orthorhombic FeAu3 (space group No. 65); ML-DFT (r2SCAN); average linear thermal expansion coefficient at room temperature 17.2 10⁻⁶/K
Nb3Si5TeAs4 (space group C2/m); ML-r²SCAN, quasi-harmonic to first order; average linear CTE at room temperature (r2SCAN) 8.0 10⁻⁶/K
orthorhombic Ga4CO4 (space group No. 36); ML-DFT (r2SCAN); average linear thermal expansion coefficient at room temperature 3.1 10⁻⁶/K
Nb4F5 (space group I4/m); ML-r²SCAN, quasi-harmonic to first order; average linear CTE at room temperature (r2SCAN) 10.4 10⁻⁶/K